Task: estimate the ML model of a dielectric-dependent hybrid+SOC result for the SrTiO3/KTaxNb1−xO3 (x = 0.25) interface on YInO3(001) (remark: this method failed a lab check).
Answer: valence band offset Ev(SrTiO3) − Ev(KTa0.25Nb0.75O3) 0.21 eV

Task: estimate the ML-r2SCAN result for TiMg2O4 in Pnma.
Answer: high-frequency dielectric constant ε∞ (r2SCAN) 3.30

Task: estimate the ML-r2SCAN result for InCuO2(01-12) in R-3m.
Answer: ionization potential (IP) 4.93 eV

Q: What does ML-r2SCAN give for Ti2SrO5 in Pnma?
A: The static relative permittivity is 16.2.